Calculated results with some random noise added

approximate r2SCAN gives the -3 state of N atom at an interstitial site in tetragonal ZrO2 (remark: With this defect the whole of the smaller supercell can distort from the tetragonal structure, and fall in r2SCAN by 1.6 eV; The lowest form's or the saddle's largest moves, in the smaller cell and then in HSE06, add up to over 0.8 Å, so HSE06's value is less sure) an energy barrier for diffusion (excluding formation) (in all three dimensions) of 1.31 eV. approximate r2SCAN gives vacancy-mediated Be diffusion in Ga2O3 (space group C2/m) (β-phase, on Ga's site, paired with a vacancy of Ga, charge -4) (remark: The guest and the vacancy have formal charges of one sign, so they may repel, and be kept together only by the definition) a kinetic barrier to long-range diffusion (along [0 0 1]) of 1.83 eV. approximate r2SCAN predicts that Ar_int [0] in Y2O3 (space group Ia-3) (bixbyite) has a rate-limiting migration barrier (in all three dimensions) of 1.57 eV. approximate r2SCAN predicts that C on O moving with a neighbouring V_O carrying total charge 0 in SnO2 (space group P42/mnm) (rutile, unpaired electrons: 2) (remark: At the lowest form or the saddle a carrier is only weakly bound, and spreads over much of the supercell) has a migration barrier (along [0 0 1]) of 2.23 eV. approximate r2SCAN gives vacancy-mediated Fe_Ga (V_Ga partner) in charge state -3 in GaN (space group P63mc) (wurtzite, unpaired electrons: 5) a migration barrier (within the (0 0 1) plane) of 2.34 eV. approximate r2SCAN predicts that S_i in the +2 charge state in LiTaO3 (rhombohedral) has a migration barrier (in all three dimensions) of 1.47 eV. approximate r2SCAN gives diffusing Mg interstitials [+2] in Y3Al5O12 (garnet) a kinetic barrier to long-range diffusion (in all three dimensions) of 1.02 eV. approximate HSE06 predicts that the 0 state of N interstitial in GaAs (zinc-blende, unpaired electrons: 1) has a migration barrier (in all three dimensions) of 1.48 eV. approximate r2SCAN gives vacancy-assisted Sn on B sites (with V_B), q = -2 in cubic BN an activation energy for migration (in all three dimensions) of 4.64 eV. approximate r2SCAN gives the interstitial Ge atom in charge state +4 in hafnon, HfSiO4 (remark: r2SCAN's barrier changed by +0.46 eV from the smaller supercell to the larger, so it may not be converged in the cell's size) a migration barrier (along [0 0 1]) of 1.43 eV. approximate r2SCAN predicts that mobile interstitial Pt in the +2 charge state in tetragonal SrTiO3 has a diffusion barrier (in all three dimensions) of 3.36 eV. approximate r2SCAN predicts that Br_int(+1) in WS2 (bulk 2H) has an energy barrier for diffusion (excluding formation) (within the (0 0 1) plane) of 0.28 eV.